Approximate values from a learned model for materials that may not exist (not first-principles results)

compound, theory, remark, static dielectric constant
amorphous Si₀.₇₂Ge₀.₂B₀.₀₈O₁.₉₆, ML-DFT-r2SCAN, a learned potential made the glass, 4.06